Estimates for ideal, clean interfaces

Compound  Method  Remark  Result
L10 NbIr(101) on orthorhombic CaAg(010)  surrogate r2SCAN+rVV10  -  work of separation (WoS) 2.37 J/m²
orthorhombic IrGe(011) on B2 HoMg(100)  surrogate r2SCAN+rVV10  -  work of separation (WoS) 3.58 J/m²
hexagonal Nb3Se4(11-20) on hexagonal Be(0001)  surrogate r2SCAN+rVV10  -  work of separation (WoS) 0.81 J/m²
cubic TiW(110) [bcc (110)] on hexagonal Hf(10-10)  surrogate r2SCAN+rVV10  -  work of separation (WoS) 4.09 J/m²
orthorhombic Ca2Ge(011) on tetragonal CsAuCl3(112)  surrogate r2SCAN+rVV10  -  work of separation (WoS) 1.64 J/m²
Fm-3m Co2MnAl(100) on I4mm Pb2ZrTiO6(100) [perovskite (110)]  surrogate r2SCAN+rVV10  this method failed a lab check: work of separation  work of separation (WoS) 2.13 J/m²
monoclinic NbAs2(10-1) on orthorhombic Nb2B3(111)  surrogate r2SCAN+rVV10  -  work of separation (WoS) 2.17 J/m²
Fm-3m TbAs(100) on I4/mcm W2B(211)  surrogate r2SCAN+rVV10  -  work of separation (WoS) 2.56 J/m²
CoAl(110)/CaTiO3(100) interface  surrogate r2SCAN+rVV10  this method failed a lab check: a work of adhesion's change between two substrates  interfacial cleavage energy 1.07 J/m²
B2 HoMg(100) on hexagonal MoC(10-11)  surrogate r2SCAN+rVV10  -  work of separation (WoS) 3.47 J/m²
P63/mmc Lu(10-10) on Pnma Co2Si(100)  surrogate r2SCAN+rVV10  -  work of separation (WoS) 4.67 J/m²
β-Mn-type Mo3Al2C(100) on fcc Rh(100)  surrogate r2SCAN+rVV10  -  work of separation (WoS) 4.99 J/m²